# Neural-network predictions for real and hypothetical materials

According to ML-r2SCAN with HSE06 band edges, ZrZn/3C-SiC(110) (remark: this method failed a lab check) has a Φ_Bn of 0.48 eV.

At the ML-r2SCAN with HSE06 band edges level, Sc2Sb/c-BN(001) (remark: this method failed a lab check) shows a Φ_Bn of 3.18 eV.

At the ML-r2SCAN with HSE06 band edges level, WIr3/diamond(110) (remark: this method failed a lab check) shows a Φ_Bn of 4.32 eV.

At the ML-r2SCAN with HSE06 band edges level, Ru2B3 on BAs(001) (remark: this method failed a lab check) shows a Φ_Bn of 1.32 eV.

At the ML-r2SCAN with HSE06 band edges level, LaIr2/CdZnTe2(001) (remark: this method failed a lab check) shows a Φ_Bn of 0.31 eV.

According to ML-r2SCAN with HSE06 band edges, TaSi2 on GaN(10-10) (remark: this method failed a lab check) has a Φ_Bn of 0.63 eV.

According to ML-r2SCAN with HSE06 band edges, YTe/H-terminated diamond(110) (remark: this method failed a lab check) has a Φ_Bn of 4.67 eV.

According to ML-r2SCAN with HSE06 band edges, Mo2B/GaAs(110) (remark: this method failed a lab check) has a Φ_Bn of 0.47 eV.

According to ML-r2SCAN with HSE06 band edges, HfNi2Si2/GaAs(110) (remark: this method failed a lab check) has a Φ_Bn of 0.59 eV.

According to ML-r2SCAN with HSE06 band edges, Ti2N on GaN(0001) (remark: this method failed a lab check) has a Φ_Bn of 0.71 eV.

At the ML-r2SCAN with HSE06 band edges level, CrB on AlGaAs2(110) (remark: this method failed a lab check) shows a Φ_Bn of 0.67 eV.

At the ML-r2SCAN with HSE06 band edges level, V3Pd on GaN(0001) (remark: this method failed a lab check) shows a Φ_Bn of 0.39 eV.